Properties predicted by machine learning for known or invented materials (not simulated directly):

Calculations on CuGaSnP3 (I-42d) with ML-r2SCAN+rVV10 yield a cohesion energy of 3.70 eV/atom.
Calculations on Ti3Pt2Si3 (Cmcm) with ML-DFT-r2SCAN yield a cohesion energy of 5.87 eV/atom.
Calculations on PbCuAl4 (F-43m) with ML-DFT-r2SCAN yield a cohesion energy of 3.32 eV/atom.
Calculations on In2GaAu3 (P4332) with ML-DFT-r2SCAN yield a cohesion energy of 3.18 eV/atom.
With ML-r2SCAN+rVV10, we obtain for K2SeBr2I4 (I4/mmm) a cohesion energy of 2.33 eV/atom.
With ML-r2SCAN+rVV10, we obtain for CaPr3ScCd3I4O24 (C2/c) a cohesion energy of 4.49 eV/atom.
With ML-DFT-r2SCAN, we obtain for GaNi2O6 (P42/mnm) a cohesion energy of 4.31 eV/atom.
Calculations on Cs2UCl5F (Cm) with ML-r2SCAN+rVV10 yield a cohesion energy of 4.18 eV/atom.
With ML-DFT-r2SCAN, we obtain for Ba4Na2OsPtO12 (P4/mmm) a cohesion energy of 4.91 eV/atom.
Calculations on LiAlMo4Si7N16 (R-3m) with ML-DFT-r2SCAN yield a cohesion energy of 5.86 eV/atom.
With ML-DFT-r2SCAN, we obtain for YAgGe2S6 (C2/c) a cohesion energy of 4.07 eV/atom.
Calculations on La6GeAsSe4 (R3m) with ML-DFT-r2SCAN yield a cohesion energy of 5.46 eV/atom.
With ML-r2SCAN+rVV10, we obtain for Ba3Sr3Mg2In2As3 (Cm) a cohesion energy of 3.26 eV/atom.
With ML-r2SCAN+rVV10, we obtain for Y2SnS4 (Pmm2) a cohesion energy of 5.32 eV/atom.
Calculations on VCr3Ga2N2 (P3m1) with ML-DFT-r2SCAN yield a cohesion energy of 4.36 eV/atom.
Calculations on Ta3Ni2IrW2 (I4/mmm) with ML-DFT-r2SCAN yield a cohesion energy of 7.30 eV/atom.